Surrogate-model predictions

Formula & Method & Remark & W$_{sep}$ [J/m^2] \\
\hline
Zr$_{2}$Se(100)/ZrS$_{3}$(001) stack & surrogate r2SCAN+rVV10 & this method failed a lab check: work of separation & 1.1 \\
CdZnTe$_{2}$(100) [zincblende (110)]/RbBr(100) stack & surrogate r2SCAN+rVV10 & - & 0.2 \\
CuAu$_{3}$(100)/YMg(110) stack & surrogate r2SCAN+rVV10 & - & 3.1 \\
I4/mmm TiGa3(001) on Pnma HfSi(210) & surrogate r2SCAN+rVV10 & - & 3 \\